# Neural-network predictions for real and hypothetical materials (not simulated directly)

ML-r2SCAN meta-GGA gives the (01-12) surface of MgGa2O4 (R-3) a surface energy of 1.31 J/m2. ML-RPBE predicts that the (013) surface of Hf3C2 (Pnma) has an adsorption energy of H by RPBE of -1.16 eV. ML-r2SCAN meta-GGA predicts that a neutral In vacancy in InHf4C3 (P63/mmc) (In-rich) has a defect formation energy of 2.68 eV. ML-HSE06 hybrid DFT gives an iridium atom occupying a magnesium lattice site in MgS (magnesium sulfide) (R3m, no. 160) (remark: further charges may be stable) a transition level above valence band (+1/0) of 1.66 eV. ML-r²SCAN+rVV10 with HSE06 band edges gives the I4/mmm indium (101)/F-43m aluminum antimonide (110) interface (remark: this method failed a lab check) an electron barrier of 1.08 eV. ML-r2SCAN meta-GGA gives Ca4MgGe2N6 (Fddd, no. 70) a static permittivity of 22.5. ML-HSE06 hybrid DFT gives a chromium atom occupying an yttrium lattice site in Y2O2Se (yttrium oxyselenide) (P-3m1, no. 164) (remark: further charges may be stable) a transition level above valence band (0/-1) of 1.16 eV. ML-r²SCAN+rVV10 predicts that a-Hf0.62Y0.25Ti0.13O1.88 (remark: a learned potential made the glass) has a formation energy of -3.73 eV/atom. ML-r²SCAN+rVV10 predicts that KNaAuBi (P21/m, no. 11) (remark: without LO-TO splitting) has a top optical phonon of 175 cm-1. ML-G0W0 with spin-orbit coupling predicts that Cs2MgGeO4 (I-4, no. 82) has an estimated band gap of 6.50 eV. an ML model of a dielectric-dependent hybrid with spin–orbit coupling predicts that BiSc0.25Ga0.75O3/BiGaO3 (substrate: SrTiO3(001)) (remark: this method failed a lab check) has a hole barrier from the first layer into the second of -0.04 eV. ML-r²SCAN+rVV10 on a learned potential's paths predicts that selenium interstitial migration in RhSe4 (P21/c, no. 14) (path: the easiest) has a migration barrier of 0.39 eV. ML-r²SCAN with HSE06 band edges predicts that Ni on Ga's site in CuGaO2 (R-3m) (in the growth that favours it most) (remark: further charges may be stable) has a formation energy with Fermi level in mid gap of 0.27 eV. ML-r²SCAN+rVV10 with HSE06 band edges gives C2/c zirconium molybdate (20-1) on top of P21/c germanium disulfide (001) a valence offset (film less substrate) of -1.70 eV. ML-r²SCAN+rVV10 gives RbCu2TaSe4 (Ama2, no. 40) (temp. 300 K) an isotopically pure lattice thermal conductivity of 0.62 W/(m K). ML-r²SCAN+rVV10 predicts that KNaPb2O3 (P213, no. 198) has a bulk modulus of 29.1 GPa. ML-r2SCAN meta-GGA gives Ti2Fe3Si4Pd13Rh2 (Amm2, no. 38) an estimated band gap of 0.00 eV. ML-r2SCAN meta-GGA predicts that an Ag2(NH3)4SO4(001) slab (P-421c, no. 114) (from the bulk band edges) has an ionization energy of 5.07 eV. ML-r²SCAN+rVV10 gives the tantalum (111)/1L tin selenide contact a unrelaxed work of separation of 4.92 J/m². ML-HSE06 hybrid DFT predicts that TiSn6F16 (C2/c, no. 15) has an electronic permittivity of 3.09. ML-r2SCAN meta-GGA gives Mn and Pd on each other's sites in MnPd4Bi (C2/m) (charge: 0) an energy to exchange two nearby atoms of 0.16 eV. ML-r²SCAN+rVV10 predicts that KRb3LiTh2S10 (Pmn21) has a mean electron mass of 1.28 m_e. ML-r2SCAN meta-GGA gives HfCu7Al5 (Imm2, no. 44) a plasma frequency of 4.37 eV. ML-r²SCAN with HSE06 band edges predicts that a fluorine atom occupying a sulfur lattice site in CuGaS2 (copper gallium sulfide) (I-42d, no. 122) (optimal growth conditions for forming the defect) (remark: further charges may be stable) has a formation energy with Fermi level in mid gap of 1.54 eV.